Machine-learning estimates, not calculations

According to estimated r²SCAN+rVV10, a film of HoRh(111) on tungsten mononitride (10-12) has a work of separation per unit area of 4.16 J m⁻².